Surrogate-model predictions

{"formula": "orthorhombic Ni₂Si (101)/zircon-type TaBO₄ (110)", "xc": "ML-predicted r2SCAN+rVV10", "remark": "this method failed a lab check: work of separation", "W_sep [J m⁻²]": 1.37}
{"formula": "cubic LaH₂ (111)/tetragonal Nb₅Se₄ (110)", "xc": "ML-predicted r2SCAN+rVV10", "W_sep [J m⁻²]": 1.33}
{"formula": "L12 VRh₃ (100)/hexagonal LaCu₂ (0001)", "xc": "ML-predicted r2SCAN+rVV10", "W_sep [J m⁻²]": 3.82}
{"formula": "hexagonal SrAgP (101̄0)/cubic PbS (100)", "xc": "ML-predicted r2SCAN+rVV10", "W_sep [J m⁻²]": 0.92}
{"formula": "cubic Mo₃Ge (110)/rhombohedral KErS₂ (0001)", "xc": "ML-predicted r2SCAN+rVV10", "remark": "this method failed a lab check: work of separation", "W_sep [J m⁻²]": 0.5}
{"formula": "hexagonal Ti₂AlC (0001)/rhombohedral B₆As (011̄2)", "xc": "ML-predicted r2SCAN+rVV10", "remark": "this method failed a lab check: work of separation", "W_sep [J m⁻²]": 4.99}
{"formula": "tetragonal TiAl₃ (001)/tetragonal Ba₂CaWO₆ (110)", "xc": "ML-predicted r2SCAN+rVV10", "remark": "this method failed a lab check: work of separation", "W_sep [J m⁻²]": 1.42}
{"formula": "tetragonal Ta₂Se (001)/tetragonal CuAu (110)", "xc": "ML-predicted r2SCAN+rVV10", "W_sep [J m⁻²]": 0.91}
{"formula": "orthorhombic Ti₉Se₂ (010)/CsCl-type YAg (110)", "xc": "ML-predicted r2SCAN+rVV10", "W_sep [J m⁻²]": 1.98}
{"formula": "C2/m NbTe2(10-1) on P-421c Pd4S(001)", "xc": "ML-predicted r2SCAN+rVV10", "W_sep [J m⁻²]": 1.66}
{"formula": "ζ-Fe2N-type W₂C (101)/tetragonal Ni₂B (110)", "xc": "ML-predicted r2SCAN+rVV10", "W_sep [J m⁻²]": 4.89}
{"formula": "cubic TiN (100)/D019 Ti₃Al (101̄0)", "xc": "ML-predicted r2SCAN+rVV10", "W_sep [J m⁻²]": 3.17}
{"formula": "Pnma ZrGe(001) on Fm-3m Fe3Al(100)", "xc": "ML-predicted r2SCAN+rVV10", "W_sep [J m⁻²]": 3.41}
{"formula": "cubic CoSi₂ (110)/trigonal BaSb₂O₆ (101̄2)", "xc": "ML-predicted r2SCAN+rVV10", "remark": "this method failed a lab check: work of separation", "W_sep [J m⁻²]": 1.85}
{"formula": "orthorhombic Ir₃Si₄ (100)/cubic NdSe (100)", "xc": "ML-predicted r2SCAN+rVV10", "W_sep [J m⁻²]": 1.9}
{"formula": "cubic Ir (110)/rhombohedral NaYS₂ (101̄4)", "xc": "ML-predicted r2SCAN+rVV10", "remark": "this method failed a lab check: work of separation", "W_sep [J m⁻²]": 2.32}
{"formula": "L12 VRh₃ (110)/hexagonal Ru (0001)", "xc": "ML-predicted r2SCAN+rVV10", "W_sep [J m⁻²]": 4.81}
{"formula": "cubic TaC (100)/orthorhombic Cu₂ZnSiS₄ (110)", "xc": "ML-predicted r2SCAN+rVV10", "remark": "this method failed a lab check: work of separation", "W_sep [J m⁻²]": 0.76}
{"formula": "face-centered cubic Pb (100)/cubic Mo₃Ga (111)", "xc": "ML-predicted r2SCAN+rVV10", "W_sep [J m⁻²]": 2.49}
{"formula": "B3 BeTe (100)/ferroelectric orthorhombic HfO₂ (100)", "xc": "ML-predicted r2SCAN+rVV10", "W_sep [J m⁻²]": 1.23}
{"formula": "P63/mmc TaS2(0001) on P-43m Cu3TaTe4(110)", "xc": "ML-predicted r2SCAN+rVV10", "remark": "this method failed a lab check: work of separation", "W_sep [J m⁻²]": 0.5}
{"formula": "hexagonal Ta₂GaC (0001)/pyrite-type PdAs₂ (111)", "xc": "ML-predicted r2SCAN+rVV10", "W_sep [J m⁻²]": 3.91}
{"formula": "hexagonal Sm (0001)/Chevrel-phase Mo₃Te₄ (101̄1)", "xc": "ML-predicted r2SCAN+rVV10", "W_sep [J m⁻²]": 2.21}
{"formula": "orthorhombic BaAg₂ (011)/orthorhombic Cu₂GeTe₃ (121)", "xc": "ML-predicted r2SCAN+rVV10", "W_sep [J m⁻²]": 1.68}
{"formula": "rhombohedral Pt₂Te₃ (0001)/hexagonal MoP (0001)", "xc": "ML-predicted r2SCAN+rVV10", "W_sep [J m⁻²]": 2.44}
{"formula": "B2 HoHg (110)/cubic CdF₂ (110)", "xc": "ML-predicted r2SCAN+rVV10", "remark": "this method failed a lab check: work of separation", "W_sep [J m⁻²]": 2.74}
{"formula": "rhombohedral LiPb (101̄1)/defect chalcopyrite ZnAl₂Se₄ (001)", "xc": "ML-predicted r2SCAN+rVV10", "remark": "this method failed a lab check: work of separation", "W_sep [J m⁻²]": 1.32}
{"formula": "full-Heusler Co₂FeSi (110)/tetragonal CuInSe₂ (110)", "xc": "ML-predicted r2SCAN+rVV10", "remark": "this method failed a lab check: work of separation", "W_sep [J m⁻²]": 1.97}
{"formula": "monoclinic Co₂Al₉ (001)/orthorhombic PbCl₂ (100)", "xc": "ML-predicted r2SCAN+rVV10", "remark": "this method failed a lab check: work of separation", "W_sep [J m⁻²]": 0.79}
{"formula": "tetragonal MoO₂ (100)/hexagonal Hf₂S (101̄2)", "xc": "ML-predicted r2SCAN+rVV10", "W_sep [J m⁻²]": 3.11}
{"formula": "F-43m AlAs(100) on P4/nmm ThOS(001)", "xc": "ML-predicted r2SCAN+rVV10", "W_sep [J m⁻²]": 1.16}
{"formula": "Pm-3m LaAlO3(100) on Fm-3m LiBr(100)", "xc": "ML-predicted r2SCAN+rVV10", "W_sep [J m⁻²]": 0.9}